Machine-learning estimates, not calculations

With estimated r2SCAN+rVV10, we obtain for Nb(110) deposited on NiGe(001) a W_sep of 3.57 J/m².

With estimated r2SCAN+rVV10, we obtain for I4/mcm W2B(001) on Fd-3m YIr2(110) a W_sep of 5.4 J/m².

With estimated r2SCAN+rVV10, we obtain for WSi2(110) deposited on As2Te3(001) (remark: this method failed a lab check: work of separation) a W_sep of 1.43 J/m².

Calculations on Hf3Te2(001) deposited on hexagonal NbN(10-10) with estimated r2SCAN+rVV10 yield a W_sep of 0.5 J/m².

Calculations on I-42d MgGeP2(001) on P63/mmc SrCuAs(10-10) with estimated r2SCAN+rVV10 yield a W_sep of 1.44 J/m².

Calculations on PdHg(101) deposited on TiPtGe(100) with estimated r2SCAN+rVV10 (remark: this method failed a lab check: work of separation) yield a W_sep of 2.45 J/m².

With estimated r2SCAN+rVV10, we obtain for WC(11-20) deposited on SrPd2(100) a W_sep of 2.86 J/m².

Calculations on Cd(0001) deposited on IrGe(011) with estimated r2SCAN+rVV10 yield a W_sep of 1.65 J/m².

Calculations on I41md NbP(103) on Pm-3m ZrRu(110) with estimated r2SCAN+rVV10 yield a W_sep of 3.77 J/m².

Calculations on fcc Co(111) deposited on WB2(0001) with estimated r2SCAN+rVV10 yield a W_sep of 5.38 J/m².

Calculations on P4/mmm MnPt(101) on Cmcm MgTi2O5(110) with estimated r2SCAN+rVV10 (remark: this method failed a lab check: work of separation) yield a W_sep of 1.38 J/m².

With estimated r2SCAN+rVV10, we obtain for MnO2(101) deposited on CsO(010) a W_sep of 1.05 J/m².